These calculated values have been blurred a little, so none is exact

With approximate HSE06, we obtain for a complex of Lu at a site normally held by Hf and substitutional N on the O site at nearest-neighbour separation in monoclinic HfO2 a binding energy (positive if they attract) (Fermi level at mid-gap) of -0.72 eV.

Calculations on N at a site normally held by O next to Al on the Hf sublattice in HfZrO4 (Pc) (an ordered alloy) with approximate HSE06 yield a stabilization energy of the pair in Al_Hf(-1) + N_O(+2) → Al_Hf–N_O(+1) of 1.66 eV.

Calculations on Mg on Al's site next to O on N's site in wurtzite AlN with approximate HSE06 yield an association energy for Mg_Al(-1) + O_N(+1) → Mg_Al–O_N(0) of 1.2 eV.

Calculations on the Ca_Al-Ge_Al pair in α-Al2O3 with approximate HSE06 (remark: some electrons of Ca_Al–Ge_Al(-4) may be the host's own; some electrons of Ge_Al(-3) may be the host's own) yield a pair binding energy (Ca_Al(-1) + Ge_Al(-3) → Ca_Al–Ge_Al(-4)) of -0.74 eV.